## CaPt10Ag [Pmmm]
ML-DFT-r2SCAN results
permittivity at 633 nm (ε2): 21.8